Task: estimate the ML-r²SCAN+rVV10 result for C10H7I2NO (P-1).
Answer: estimated least direct gap 2.22 eV

Q: What does ML-r²SCAN give for monoclinic Br3ClNaRbSr (P21)?
A: The estimated least direct gap is 4.98 eV.

Q: What does ML-HSE give for monoclinic O6PbPdY2 (P21/c)?
A: The estimated least direct gap is 2.71 eV.

Task: estimate the ML-r²SCANh result for Li2CuO2F (C2/m).
Answer: estimated least direct gap 2.36 eV

Task: estimate the ML-r²SCAN+U result for KSn2F7 (I4/mmm).
Answer: estimated least direct gap 3.83 eV

Task: estimate the ML-r²SCAN+rVV10 result for triclinic C14H30BeBr8O2Te2 (P-1).
Answer: estimated least direct gap 2.56 eV

Task: estimate the ML-r²SCAN+rVV10 result for orthorhombic AtH2Ra (Ibca).
Answer: estimated least direct gap 3.53 eV

Q: What does ML-r²SCAN give for rhombohedral Cu2PdRb2S4 (R3)?
A: The estimated least direct gap is 0.74 eV.

Q: What does ML-r²SCAN+U+rVV10 give for monoclinic C2Mn3O9 (Cm)?
A: The estimated least direct gap is 0.70 eV.

Q: What does ML-HSE give for orthorhombic In3O8Sc5Se4 (Amm2)?
A: The estimated least direct gap is 2.07 eV.

Q: What does ML-r²SCAN give for monoclinic Ba3Ca3Cr2N8 (C2/m)?
A: The estimated least direct gap is 1.64 eV.

Q: What does ML-r²SCAN give for orthorhombic AuBaCu2LuSe4 (Cmcm)?
A: The estimated least direct gap is 1.10 eV.

Task: estimate the ML-HSE result for orthorhombic OScSe2Y (Pnma).
Answer: estimated least direct gap 2.26 eV

Q: What does ML-r²SCAN give for monoclinic AgMgNb2O7 (C2)?
A: The estimated least direct gap is 0.70 eV.

Task: estimate the ML-r²SCAN+rVV10 result for orthorhombic Rb2Sb2Sn (Pnma).
Answer: estimated least direct gap 0.79 eV

Q: What does ML-HSE give for tetragonal Cd4Fe4Ga6S20Sn (I-42m)?
A: The estimated least direct gap is 1.71 eV.